Estimated by a model fitted to DFT

Q: What does estimated r2SCAN+rVV10 give for tetragonal HfO2(100) covered by Ta2N(11-2-1) (remark: this method failed a lab check: work of separation)?
A: The ideal work of separation is 1.93 J m-2.